Surrogate-model predictions for possibly hypothetical materials.

compound; space group; method; remark; result
63.8ZnO-17ZrO2-6.4In2O3-12.8GeO2 glass (mol%); -; ML-r2SCAN with HSE06's shift; "a learned potential made the glass; this method failed a lab check"; real part of the refractive index at 633 nm 2.016
Y-Bi-Co compound Y4Bi2Co; I-42d, #122; ML-DFT (r2SCAN); -; magnetic ordering temperature in the mean-field approximation 168 K
K6OI2Cl2; C2/m, #12; ML-hybrid DFT (HSE06); -; predicted direct band gap 3.05 eV
V3SiP2; P6_3/mmc, #194; ML-DFT (r2SCAN); -; universal elastic anisotropy (AU) 0.94
cesium sodium phosphide (Cs2NaP); P6_3/mmc, #194; ML-r2SCAN+rVV10; -; hole effective mass along c 3.7 m0
Co-Cu-In compound CoCuIn6; P4/mmm, #123; ML-DFT (r2SCAN); -; imaginary part of the dielectric constant due to interband transitions at 3 eV 13.2
Si(100) covered by YIn, with interfacial Ag; -; ML-r2SCAN with HSE06 band edges; this method failed a lab check; hole Schottky barrier 0.94 eV
Cs2Sc2Si2PbWS12; P1, #1; ML-r2SCAN+rVV10 and r2SCAN; -; largest thickness-shear coupling k² 3.2 %